Estimates from a network trained on simulations for real and hypothetical materials

Calculations on hexagonal W₄AgIn₉MnO₂₄ (P6̄) with ML-HSE06 hybrid DFT yield an estimated band gap Eg of 1.19 eV. With ML-HSE06 hybrid DFT, we obtain for orthorhombic In₆Zr₆Ba₈O₃ (Imm2) an estimated band gap Eg of 0.00 eV.